# Machine-learning estimates for possibly hypothetical materials (not first-principles results)

We ran ML-DFT-r2SCAN on tetragonal YAlN (P-42m, tetragonal) and found that its bulk resistivity at room temperature is 20.2 micro-ohm cm.
When weberite-type Nd<sub>3</sub>NbO<sub>7</sub> (Cmcm, orthorhombic) is calculated with ML-DFT-HSE06, the high-frequency dielectric constant is 4.33.